ML estimates for materials that may not exist (not simulated directly):

With ML-r2SCAN+rVV10, we obtain for RbAuSn (space group #9) an ω_max of 172 cm^-1. With ML-r²SCAN, we obtain for Cs₃Rb₃Sb₂O₆ (space group #198) an ω_max of 691 cm^-1. Calculations on Cd₂TaMoO₆ (space group #7) with ML-r2SCAN+U yield an ω_max of 804 cm^-1. Calculations on Ba3LaCuAs4 (space group P21/m) with ML-r²SCAN yield an ω_max of 225 cm^-1. Calculations on Li5TlF8 (space group I-4) with ML-r²SCAN yield an ω_max of 587 cm^-1. With ML-r²SCAN, we obtain for Ba₂ZnSnO₅ (space group #36) an ω_max of 624 cm^-1. With ML-r2SCAN+U, we obtain for ZnMg3F8 (space group C222) an ω_max of 610 cm^-1. With ML-r2SCAN+rVV10, we obtain for C6H8N10S2Zn (space group P-1) an ω_max of 3319 cm^-1. Calculations on Sr₂Mn₃O₃S₂ (space group #55) with ML-r²SCAN yield an ω_max of 584 cm^-1. Calculations on Ba₉Se₂ (space group #5) with ML-r²SCAN yield an ω_max of 146 cm^-1. With ML-r²SCAN, we obtain for Ba2Cr2ZnO2S2 (space group I4/mmm) an ω_max of 530 cm^-1. Calculations on Ac2O2Se (space group P-3m1) with ML-r²SCAN yield an ω_max of 467 cm^-1.